Rough figures, taken from calculations and perturbed at random

approximate HSE predicts that substitutional titanium on the gallium site next to substitutional beryllium on the gallium site (TiGa–BeGa) in beta-gallium sesquioxide (C2/m) has a (+/0) donor level above the valence band of 0.76 eV. approximate HSE predicts that substitutional titanium on the hafnium site next to substitutional silicon on the hafnium site (TiHf–SiHf) in hafnium(IV) oxide (Pca21) has a (+/0) donor level above the valence band of 1.02 eV. approximate HSE gives substitutional scandium on the silicon site next to substitutional boron on the carbon site (ScSi–BC) in 4H-carborundum (remark: B_C–Sc_Si can rearrange into a lower defect) a (-/2-) double acceptor level above the valence band of 2.36 eV. approximate HSE predicts that substitutional lanthanum on the aluminum site next to substitutional hafnium on the aluminum site (LaAl–HfAl) in sapphire (aluminum(III) oxide) has a (0/-) acceptor level above the valence band of 7.56 eV.